# Approximate values from a learned model for possibly hypothetical materials

Within ML-r²SCAN+rVV10 with HSE06 band edges, Se(10-10) on a RbLaO2(10-14) substrate, fit 2 is found to have a VBM of the film relative to the substrate of 0.65 eV.

orthorhombic As1 La1 Se3 [Pna2_1] was studied in ML-r²SCAN, without spin-orbit coupling, where its effective mass of electrons equals 0.92 m0.